ML-r2SCAN gives LiIr(SO4)2 (C2/m) an estimated least direct gap slope with log volume of -1.43 eV.

ML-r²SCAN+rVV10 gives Cs2Zn3Se4 (Ibam) an estimated least direct gap slope with log volume of -2.97 eV.